Estimated by a model fitted to DFT

At the estimated r2SCAN+rVV10 level, TaO₂(110) deposited on NaN₃(011̄2) (remark: this method failed a lab check: work of separation) shows a work of separation of 0.85 J/m².
At the estimated r2SCAN+rVV10 level, In(101) deposited on FeBO₃(101̄4) (remark: this method failed a lab check: work of separation) shows a work of separation of 0.78 J/m².
According to estimated r2SCAN+rVV10, WC(101̄1) deposited on Pt₂Si₃(101̄0) has a work of separation of 3.25 J/m².
At the estimated r2SCAN+rVV10 level, PdSi(111) deposited on WTe₂(001) shows a work of separation of 0.98 J/m².